Task: estimate the ML-r2SCAN+rVV10 result for C8H5FeNO2S (P-1).
Answer: formation enthalpy -0.15 eV per atom